Machine-learning estimates, not calculations

| formula | symmetry | case | functional | result |
|---|---|---|---|---|
| silicon | - | N on Si's site next to interstitial Mn | ML-estimated HSE06 | energy lowering upon pairing, N_Si(-1) + Mn_i(+1) → N_Si–Mn_i(0) 2.25 eV |
| alpha-Al2O3 | - | Ga on O's site next to interstitial Cu | ML-predicted HSE06 | binding energy (positive if they attract) (Ga_O(+3) + Cu_i(+2) → Ga_O–Cu_i(+5)) -1.39 eV |
| A-La2O3 | - | complex of Si at a site normally held by La and one W atom in place of a host La atom at nearest-neighbour separation | ML-HSE06 | binding energy (positive if they attract) (Si_La(-1) + W_La(-3) → Si_La–W_La(-4)) 0.61 eV |
| m-ZrO2 | - | first-neighbour pair formed by the Ni_i defect and Hf on the Zr sublattice | ML-estimated HSE06 | binding energy of the 0 complex 0.06 eV |
| hafnon, HfSiO4 | - | W occupying one Hf site with substitutional Br on the O site as its nearest neighbour | ML-HSE06 | Fermi-level-dependent binding energy at the conduction band's bottom 0.77 eV |
| monoclinic HfO2 | - | P on O's site next to interstitial N | ML-predicted HSE06 | stabilization energy of the pair in P_O(-1) + N_i(+1) → P_O–N_i(0) 2.05 eV |
| bixbyite In2O3 | Ia-3 | Lu on In's site next to interstitial H | surrogate HSE06 | Fermi-level-dependent binding energy at the conduction band's bottom 0.09 eV |
| wurtzite GaN | - | In on the Ga sublattice adjacent to an interstitial Cu atom | ML-predicted HSE06 | neutral binding energy 0.1 eV |
| 4H-SiC | - | B on Si's site next to interstitial F | estimated HSE06 | stabilization energy of the pair in B_Si(-1) + F_i(+1) → B_Si–F_i(0) 1.92 eV |
| sphalerite-type CdTe | - | Sc replacing a Cd atom beside a Br_Te substitution | ML-HSE06 | binding energy (attraction positive) for Br_Te(+1) + Sc_Cd(+1) → Br_Te–Sc_Cd(+2) -0.24 eV |
| Ge-I | - | nearest-neighbor pair of interstitial Cu and the Ge vacancy | ML-estimated HSE06 | binding energy (attraction positive) for v_Ge(-4) + Cu_i(+1) → v_Ge–Cu_i(-3) 1.71 eV |
| cuprite Cu2O | - | interstitial Be beside a Li atom occupying a Cu site | ML-HSE06 | defect-pair binding energy for Li_Cu(0) + Be_i(0) → Li_Cu–Be_i(0) 0.16 eV |